Compound	Functional	Remark	Electron injection barrier [eV]
ytterbium–F-terminated diamond(100) interface	ML-r2SCAN with HSE06 band edges	this method failed a lab check	0.35
MoPt2Si3–aluminum nitride (10-10) interface	ML-r2SCAN with HSE06 band edges	this method failed a lab check	2.49
RuB2 on BeTe(001)	ML-r2SCAN with HSE06 band edges	this method failed a lab check	1.69
ScRu on BAs(001)	ML-r2SCAN with HSE06 band edges	this method failed a lab check	1.09
La2Sn5 on β-Ga2O3(001)	ML-r2SCAN with HSE06 band edges	this method failed a lab check	0.13
calcium disilicide–4H-SiC(0001) interface	ML-r2SCAN with HSE06 band edges	this method failed a lab check	1.07
Zr2Rh–F-terminated diamond(111) interface	ML-r2SCAN with HSE06 band edges	this method failed a lab check	0.46
ZrGa2 on β-Ga2O3(100)	ML-r2SCAN with HSE06 band edges	this method failed a lab check	0.09
HfSi2 on N-terminated diamond(111)	ML-r2SCAN with HSE06 band edges	this method failed a lab check	1.60
PtSi on GaN(10-10)	ML-r2SCAN with HSE06 band edges	this method failed a lab check	0.78
rhenium–AlGaN2(0001) interface	ML-r2SCAN with HSE06 band edges	this method failed a lab check	2.07
TiAl2 on Si(001), with segregated Sn	ML-r2SCAN with HSE06 band edges	this method failed a lab check	0.29